{"compound": "Al4Cr3Ga4Co2Ru3", "space_group": "Cmmm", "method": "ML-r2SCAN", "bulk modulus [GPa]": 162}